We used a machine-learned model to estimate what the named method would give for every value below; these are not calculations or measurements. Some random noise has been added.

The surrogate HSE06 number for the defect-pair binding energy (all species neutral, positive for attraction) of the nearest-neighbour configuration of the C-on-O substitution and substitutional Bi on the O site in wurtzite ZnO is 1.7 eV.
Within the surrogate HSE06 approximation, the pairwise binding energy for the first-neighbour pair formed by a single Te atom replacing S and the O-on-S substitution in bulk 2H-MoS2 (remark: all defects neutral) takes the value 0.43 eV.
The surrogate r2SCAN+rVV10 relaxed adhesion energy (work per area to split the interface, minimized over which surface keeps the impurity) for sinoite-type Si2N2O(010) covered first with 11.6 atoms of H per square nanometre and then with Ag(111) (remark: this method failed its lab check) is 0.40 J/m2.
Note that the surrogate HSE06 binding energy for the 1NN complex of substitutional H with an interstitial Cl atom in germanium (remark: all defects neutral) is 2.21 eV.
Surrogate HSE06 defect binding energy (pair and separate parts all uncharged, positive means bound) for the 1NN complex of the N interstitial with Nb on the Ca sublattice in CaF2 (Fm-3m): 7.5 eV.
Based on surrogate r2SCAN, the relaxed separation energy per unit area for the Pt(111)/rhombohedral oxyfluoride-type YOF(0001) boundary decorated with 1.3e15 B atoms per square centimetre (remark: not checked against measurements) is estimated at 0.37 J/m2.
The surrogate HSE06 result for the pairwise binding energy of Si (Fd-3m) with the Re_Si substitutional defect sitting right next to substitutional Ru on the Si site (remark: all defects neutral) is about 1.0 eV.
In the surrogate HSE06 description of the product of the Mn interstitial falling into a monovacancy in silicon, the binding energy (cost of moving the two defects far apart, all species neutral) is 3.7 eV.
Note that the surrogate r2SCAN+rVV10 film-substrate work of separation (including relaxation, with the impurity remaining on the surface where it is more stable) for an overlayer of Al(111) on C49-type HfSi2(101) with Mn at a coverage of 0.80 ML at the buried interface (remark: this method has passed no lab check, and failed one on pairs that react) is 4.47 J/m2.
In the surrogate HSE06 description of the nearest-neighbour pair of a single Mn interstitial and Ba occupying one Hf site in HfZrO4 (Pc) (remark: all defects neutral), the defect-pair binding energy is 5.5 eV.
For a film of K(110) on calcium hexaboride-type LaB6(111) with 1.2e15 atoms/cm² of B at the interface (remark: not checked against measurements), the relaxed film-substrate work of separation expected from surrogate r2SCAN is about 1.5 J/m2.
Next is a monovacancy with four C substituted in its first shell in silicon with an interstitial Li atom attached (remark: all defects neutral), where surrogate HSE06 puts the interstitial-to-cluster binding energy at 2.97 eV.
Density functional theory with surrogate r2SCAN puts the best-site segregation energy (interface minus semiconductor interior) for interstitial Zn at an interface site in the Ir/SiGe(110) stack (remark: an idealized interface) at -2.4 eV.
Evaluating the work of adhesion (energy per area to part the interface into relaxed surfaces, leaving the impurity where the energy is lower) for the Pt(111)/α-cristobalite-type SiO2(101) interface after the addition of 7.3e14 atoms/cm² of Cr (remark: not checked against measurements) with surrogate r2SCAN gives 0.8 J/m².
As for F on the Te sublattice and B occupying one Cd site in adjacent positions in the CdTe lattice, the association energy (energy released on pairing, with all species neutral) with surrogate HSE06 comes out at about 0.53 eV.
Turning to Ta(110) bonded to AlF3(11-20) (rhombohedral trifluoride structure) with Mn at a dose of 4.3e14 cm^-2 in between (remark: this method failed a lab check: a work of adhesion's change between two substrates), the surrogate r2SCAN+rVV10 relaxed interfacial work of separation amounts to 0.70 J/m2.
The short answer is that the surrogate r2SCAN interfacial segregation energy for one S atom in an interstitial position at an interface site in the ReSi/Si(111) stack (remark: an idealized interface) is -1.7 eV.
Method: surrogate r2SCAN; property: work of separation (relaxed separated slabs minus the joined interface, per unit area, with the impurity on its preferred side); structure: the Ga(010)/BeO(11-20) (wurtzite structure) junction incorporating 4.9 C atoms per square nanometre (remark: not checked against measurements); value: 0.1 J/m².
